Calculated results with some random noise added

Calculations on As on Si's site next to P on Si's site in α-quartz SiO2 with approximate HSE06 yield an energy gain upon As_Si(+1) + P_Si(+1) → As_Si–P_Si(+2) of -1.27 eV.
With approximate HSE06, we obtain for a complex of substitutional Ga on the Si sublattice and a Ga_Si substitution in 4H-SiC a stabilization energy of the pair in Ga_Si(-1) + Ga_Si(0) → Ga_Si–Ga_Si(-1) of 0.01 eV.
Calculations on a nearest-neighbor pair of a N interstitial and a Ge_Si substitution in silicon with approximate HSE06 yield a reaction energy gain for Ge_Si(0) + N_i(+1) → Ge_Si–N_i(+1) of -0.04 eV.
With approximate HSE06, we obtain for Mg on the Hf site paired with a Sr_Hf substitution in HfZrO4 (Pc) (an ordered alloy) (remark: the host may rearrange around Mg_Hf(0)) a binding energy in the neutral charge state of 1.53 eV.
With approximate HSE06, we obtain for a vacant O site beside an O vacancy in polar orthorhombic HfO2 a fixed-charge binding energy for v_O(-1) + v_O(-1) → v_O–v_O(-2) of 0.1 eV.